Calculated results with some random noise added

* m-HfO2, S_O–O_i center: approximate HSE06 (remark: S_O–O_i(+6) has rearranged away from the named sites; S_O–O_i(+6) may not be converged; S_O–O_i(+4) has rearranged away from the named sites) (+6/+4) charge transition level above the VBM 1.03 eV